Neural-network predictions for materials that may not exist:

When the CdGd₂Se₄(111) surface (Fd3̄m, #227) is calculated with ML-r2SCAN+rVV10, the surface energy γ is 0.71 J m-2.
We ran ML-r2SCAN meta-GGA on the IrTiZr(100) surface (Imma, #74) and found that its surface energy γ is 2.39 J m-2.
We ran ML-r2SCAN meta-GGA on the FeRu₂(101̄0) surface (P3̄m1, #164) and found that its surface energy γ is 2.75 J m-2.
We ran ML-r2SCAN meta-GGA on the NpAc₆O₁₂(0001) surface (R3̄, #148) and found that its surface energy γ is 0.69 J m-2.
When the Mo₂Ta₄Ac₄Cl₄O₁₇(101̄) surface (P2₁/c, #14) is calculated with ML-r2SCAN meta-GGA, the surface energy γ is 0.96 J m-2.
We ran ML-r2SCAN+rVV10 on the GaIn₂Nd₃Br₁₂(110) surface (I4̄3m, #217) and found that its surface energy γ is 0.23 J m-2.
When the (221) surface of Rh4Pd3 (Pn-3m) is calculated with ML-r2SCAN meta-GGA, the surface energy γ is 1.99 J m-2.
When the CoTiGe(101̄1) surface (P6̄2m, #189) is calculated with ML-r2SCAN meta-GGA, the surface energy γ is 2.10 J m-2.
We ran ML-r2SCAN meta-GGA on the Al₅Nb₃(111) surface (Pmmm, #47) and found that its surface energy γ is 1.78 J m-2.
When the BiAgHf₂(213̄0) surface (P6₃/mmc, #194) is calculated with ML-r2SCAN meta-GGA, the surface energy γ is 1.00 J m-2.
When the B₂S(112) surface (I4₁/amd, #141) is calculated with ML-r2SCAN meta-GGA, the surface energy γ is 1.50 J m-2.
We ran ML-r2SCAN+U on the (010) surface of BiMnO(PO4) (P21/c) and found that its surface energy γ is 0.72 J m-2.